NaSiNSe in R3m, No. 160; ML-r²SCAN+rVV10; shear modulus G 38.8 GPa